Estimates for ideal, clean interfaces

According to surrogate r²SCAN+rVV10, HfC(100) [Fm-3m]/SrSn(001) [Cmcm] has a work of separation of 1.15 J/m².

At the surrogate r²SCAN+rVV10 level, TaSi2(10-11) [P6422]/Ag2BaGeS4(100) [I-42m] (remark: this method failed a lab check: work of separation) shows a work of separation of 1.32 J/m².

At the surrogate r²SCAN+rVV10 level, Ni3N(10-11) [P6322]/HfRu(110) [Pm-3m] shows a work of separation of 4.44 J/m².

At the surrogate r²SCAN+rVV10 level, BaWO4(101) [I41/a]/K2PtS2(001) [Immm] shows a work of separation of 0.71 J/m².